Estimated by a model fitted to DFT

1. wurtzite GaN, Cl on N's site next to interstitial H: ML-estimated HSE06 (remark: shallow levels aren't counted) transition level for +3/+1 relative to the VBM 1.59 eV
2. monoclinic Ga2O3, complex of substitutional aluminum on the gallium sublattice and interstitial beryllium: estimated HSE06 (remark: shallow levels aren't counted) transition level above valence band (+2/0) 4.08 eV
3. fluorite CaF2, Si on the Ca sublattice adjacent to W at a site normally held by Ca: ML-predicted HSE06 (remark: shallow levels aren't counted) ε(-2/-3) − E_V 8.95 eV
4. InGaZnO4 (P2/m), Ag replacing an In atom next to La replacing a Zn atom, an ordered alloy: ML-estimated HSE06 (remark: shallow levels aren't counted) transition level above valence band (+1/0) 0.53 eV